At the ML-DFT-r2SCAN level, amorphous SiO2/HfO2 with an oxide layer of Te (remark: a learned potential made the glass; this method failed a lab check; the HfO2 is largely crystalline) shows a threshold shift of -0.913 V.
According to ML-r2SCAN with HSE06 band edges, v(As) in monoclinic BaSnAs₂ [C2/c, no. 15] (remark: further charges may be stable) has a transition level above valence band (0/-1) of 0.68 eV.
According to ML-r2SCAN+rVV10 with HSE06 band edges, interstitial H in SiSeS [C2/m] (in the growth that favours it most) (remark: further charges may be stable) has a formation energy with Fermi level in mid gap of 1.89 eV.
At the ML-DFT-r2SCAN level, cubic PdIr₇ [Fm3̄m, no. 225] shows a shear modulus of 204 GPa.
At the ML-r2SCAN+U level, triclinic Li₄CaNi₃PbO₁₁ [P1̄, no. 2] shows a static permittivity of 16.2.
According to ML-r2SCAN+D4, the (102) facet of tetragonal BeGeSb₂ [I4̄2d, no. 122] has a surface energy of 0.83 J/m².
At the ML model of a dielectric-dependent hybrid + spin-orbit coupling level, the β-Al₀.₅Ga₁.₅O₃/β-Al₀.₅In₀.₅GaO₃ heterojunction, strained to β-Al₁.₂₅Ga₀.₇₅O₃ (001) (remark: this method failed a lab check) shows an electron barrier from the first layer into the second of -0.57 eV.
At the ML-r2SCAN on a learned potential's paths level, interstitial nitrogen (Nᵢ) diffusion in orthorhombic C₈H₆Br₃NO [Pca2₁, no. 29] (ion charge: 3, path: the easiest) shows a migration barrier of 0.62 eV.
According to ML-r2SCAN+rVV10, monoclinic K₃H₃₈C₂₄Br₃N₁₀ [C2/c, no. 15] has a hole mass of 7.6 m_e.
At the ML-DFT-r2SCAN level, monoclinic Sc₂Ga₇As₃Au₂ [C2/m, no. 12] shows a plasma frequency of 3.25 eV.
At the ML-DFT-r2SCAN level, the (201̄) facet of monoclinic TiGe₁₇N₂₄ [Pm, no. 6] shows a surface energy of 1.81 J/m².
At the ML-DFT-r2SCAN level, KGaBr4 [P-42c] shows an energy of formation of -1.36 eV per atom.
At the ML-DFT-HSE06 level, triclinic ZnAl₂S₃Se [P1, no. 1] shows an electronic permittivity of 4.85.
According to ML-DFT-r2SCAN, hexagonal La₂PdSiO₆ [P6₃22, no. 182] has a mean lattice thermal conductivity with one isotope of each element at 300 K by the Boltzmann equation in r2SCAN of 4.7 W/(m K).
According to ML-r2SCAN+rVV10 with HSE06 band edges, orthorhombic Hf₃AlN(001) deposited on cubic InP(110) (remark: this method failed a lab check) has an electron barrier of 0.35 eV.
According to ML-r2SCAN+rVV10 with HSE06 band edges, Be on Te's site in ZnBe4Te5 [R3m] (remark: further charges may be stable) has a transition level above valence band (+1/0) of 0.78 eV.
According to ML-DFT-r2SCAN, tetragonal Zr₂PdPt₃P₄ [P4̄m2, no. 115] has a bulk modulus of 175 GPa.
According to ML-DFT-r2SCAN, monoclinic La₃Al₃Si₂O₁₃ [C2/c, no. 15] has an electronic permittivity of 3.20.
At the ML-DFT-r2SCAN level, amorphous (SiO₂)₀.₅₇₁(Y₂O₃)₀.₁₆₈(SrO)₀.₁₈₆(Al₂O₃)₀.₀₇₅ (remark: a learned potential made the glass) shows a formation energy of -3.28 eV/atom.
At the ML-DFT-r2SCAN level, SrNi on HfO₂ (remark: a learned potential made the glass; this method failed a lab check) shows an effective work function of 3.29 eV.
According to ML-DFT-HSE06, rhombohedral Ba₂Zr₇O₁₆ [R3̄, no. 148] has a static permittivity of 21.2.
According to ML-r2SCAN+rVV10, amorphous (HfO₂)₀.₈(GeO₂)₀.₂ (remark: a learned potential made the glass) has a Young's modulus of 133 GPa.
According to ML-r2SCAN with HSE06 band edges, V vacancy in CaV2O6 [C2/m] (in the growth that favours it most) (remark: further charges may be stable) has a formation energy with Fermi level in mid gap of 5.66 eV.
At the ML-HSE06 + spin-orbit coupling level, the Zn₀.₇₅Mg₀.₂₅S₀.₁₂₅Se₀.₈₇₅/ZnSe₀.₈₁₂₅Te₀.₁₈₇₅ heterojunction, strained to ZnSe₀.₈₁₂₅Te₀.₁₈₇₅ (110) (remark: this method failed a lab check) shows an electron barrier from the first layer into the second of 0.03 eV.
At the ML-DFT-r2SCAN level, the (111) facet of cubic Ti₆IrCr [Pm3̄, no. 200] shows a work function of 3.48 eV.
At the ML-r2SCAN+rVV10 level, orthorhombic Np₄Ni₂Bi₂Sb₁₂C [Cmmm, no. 65] shows a bulk modulus of 69 GPa.
At the ML-DFT-r2SCAN level, Sc3HfO7 [Cmc21] shows a mean linear thermal expansion at 300 K of 7.1 ppm/K.
At the ML-r2SCAN+rVV10 level, amorphous Ge₃₉As₃₄Se₂₇ (at.%) (remark: a learned potential made the glass) shows a density of 4.85 g/cm³.
According to ML-DFT-r2SCAN, tetragonal Ba₄Gd₁₀In₆GaO₃ [I4/mcm, no. 140] has an energy of formation of -1.15 eV per atom.
At the ML-HSE06 + spin-orbit coupling level, In0.875Ga0.125P/AlAs0.9375P0.0625 on InP(001) (remark: this method failed a lab check) shows an electron barrier from the first layer into the second of 0.29 eV.
At the ML-DFT-HSE06 level, triclinic CaMnO(SeO₃) [P1̄, no. 2] shows a predicted band gap of 3.40 eV.
At the ML-r2SCAN with HSE06 band edges level, the AlAs(110)–TiAl₃ interface (remark: this method failed a lab check) shows an electron barrier of 0.70 eV.